Estimated by a model fitted to DFT

* V₃Sn (100) (Pm3̄n) deposited on YZn (110) (Pm3̄m): ML-predicted r2SCAN+rVV10 work per unit area to separate the interface into two free surfaces 2.74 J/m²
* Fm-3m Ni(100) on P6/mmm YSi2(11-20): ML-predicted r2SCAN+rVV10 work per unit area to separate the interface into two free surfaces 3.79 J/m²
* Nd (0001) (P6₃/mmc) deposited on NiAl (111) (Pm3̄m): ML-predicted r2SCAN+rVV10 work per unit area to separate the interface into two free surfaces 3.23 J/m²
* SrHg (110) (Pm3̄m) deposited on AlAs (100) (F4̄3m): ML-predicted r2SCAN+rVV10 (remark: this method failed a lab check: work of separation) work per unit area to separate the interface into two free surfaces 1.53 J/m²
* Fm-3m TiN(100) on Im-3m Fe(100): ML-predicted r2SCAN+rVV10 work per unit area to separate the interface into two free surfaces 5.03 J/m²
* W (110) (Im3̄m) deposited on Cu₁₅Si₄ (110) (I4̄3d): ML-predicted r2SCAN+rVV10 work per unit area to separate the interface into two free surfaces 4.29 J/m²
* Co₂MnAl (100) (Fm3̄m) deposited on Ru₅Si₃ (100) (Pbam): ML-predicted r2SCAN+rVV10 work per unit area to separate the interface into two free surfaces 4.65 J/m²
* Bi₂GeTe₄ (0001) (R3̄m) deposited on BaMg₂Bi₂ (0001) (P3̄m1): ML-predicted r2SCAN+rVV10 work per unit area to separate the interface into two free surfaces 0.37 J/m²
* SrHCl (001) (P4/nmm) deposited on KSnAs (101̄0) (P6₃mc): ML-predicted r2SCAN+rVV10 work per unit area to separate the interface into two free surfaces 0.27 J/m²
* Hf (101̄0) (P6₃/mmc) deposited on ZrGe₂ (021) (Cmcm): ML-predicted r2SCAN+rVV10 work per unit area to separate the interface into two free surfaces 3.3 J/m²
* Ir₄Si₅ (101̄) (P2₁/m) deposited on PrCuS₂ (001) (P2₁/c): ML-predicted r2SCAN+rVV10 (remark: this method failed a lab check: work of separation) work per unit area to separate the interface into two free surfaces 1.43 J/m²
* Cu (110) (Fm3̄m) deposited on TaC (100) (Fm3̄m): ML-predicted r2SCAN+rVV10 work per unit area to separate the interface into two free surfaces 2.25 J/m²
* CuPd(110) on Ti-ended Ti2SC(0001) (211 MAX structure): ML-predicted r2SCAN+rVV10 (remark: this method has passed no lab check, and failed one on pairs that react) reversible work per unit area to separate the interface into two free surfaces 4.65 J/m²
* Cu (110) (Fm3̄m) deposited on Ca₃VN₃ (010) (Cmcm): ML-predicted r2SCAN+rVV10 (remark: this method failed a lab check: work of separation) work per unit area to separate the interface into two free surfaces 1.47 J/m²
* Ni₂Ge (001) (Pnma) deposited on Zr₃O (101̄1) (R3̄c): ML-predicted r2SCAN+rVV10 work per unit area to separate the interface into two free surfaces 4.32 J/m²
* ErAs (100) (Fm3̄m) deposited on ZrS (001) (P4/nmm): ML-predicted r2SCAN+rVV10 work per unit area to separate the interface into two free surfaces 0.76 J/m²
* R-3 BaSnF6(10-10) on Pm-3m Sr3BiN(100): ML-predicted r2SCAN+rVV10 work per unit area to separate the interface into two free surfaces 1.19 J/m²
* AgMg (110) in contact with Ni₂Si (100) (Co2Si structure): ML-predicted r2SCAN+rVV10 (remark: this method has passed no lab check, and failed one on pairs that react) reversible work per unit area to separate the interface into two free surfaces 2.51 J/m²
* TiRe (110) (Pm3̄m) deposited on Pd₄S (100) (P4̄2₁c): ML-predicted r2SCAN+rVV10 work per unit area to separate the interface into two free surfaces 4.87 J/m²
* Ti (0001) in contact with YPO₄ (100) (zircon structure): ML-predicted r2SCAN+rVV10 (remark: this method failed a lab check: a work of adhesion's change between two substrates) reversible work per unit area to separate the interface into two free surfaces 1.59 J/m²
* Ir (110) (Fm3̄m) deposited on Nb₂GaC (0001) (P6₃/mmc): ML-predicted r2SCAN+rVV10 work per unit area to separate the interface into two free surfaces 6.49 J/m²
* K(110) on ThO2(111) (fluorite structure): ML-predicted r2SCAN+rVV10 (remark: this method failed a lab check: a work of adhesion's change between two substrates) reversible work per unit area to separate the interface into two free surfaces 0.29 J/m²
* Hf₃Si₂ (110) (P4/mbm) deposited on TaN (101̄0) (P6̄m2): ML-predicted r2SCAN+rVV10 work per unit area to separate the interface into two free surfaces 4.06 J/m²
* ZrB₁₂ (110) (Fm3̄m) deposited on AlInAs₂ (100) (P4̄m2) [zincblende (110)]: ML-predicted r2SCAN+rVV10 (remark: this method failed a lab check: work of separation) work per unit area to separate the interface into two free surfaces 2 J/m²